Estimates, from a fitted model

# ML-estimated forbidden gap [eV]; ML-estimated bulk modulus [GPa]
MgCl0.8I1.2 (R-3m) | 5.5 21
triclinic Ge3.88Ti0.12O7 (P-1, triclinic) | 3.9 66
cubic Pb0.95Bi0.05Te0.55Se0.35S0.1 (Fm-3m, cubic) | 0.25 45
trigonal BaAg2MgP2O8 (P-3, trigonal) | 4.3 90
Ba0.08Sr3.92Sb2O | 1.3 45
Na0.03K0.97BaB5O9 | 4.2 36
Cs3TaBr4.48I3.52O24 | 3.9 19
AlAgCl4 | 4.9 13
VWF7 | 2.1 21
K2Mg3Ge2S8 | 3.4 30
Cs2TlAgHgI8 | 1.8 12
Na2Tl6Si2Hg3Se11 | 1.7 25
IrP3As3 | 0.61 120
MoPb3S6 | 1.8 29
Mg2TeSe | 3.5 46
Y(KS)3 | 3.2 30
CsSnAs | 0.63 25
tetragonal KPb2Br5 (I4/mcm, tetragonal) | 3.5 16
Bi0.6Sb1.4Se2.73S0.27 | 1.0 34
Sr2CuI1.2Cl0.8O2 | 1.8 47
Tb0.8Ce0.2Ag3Te3 | 0.57 44
TbIn0.37Fe0.63O3 | 2.0 180
LiZnInO3 | 3.6 120
K0.85Rb0.15LaCO4 | 6.1 64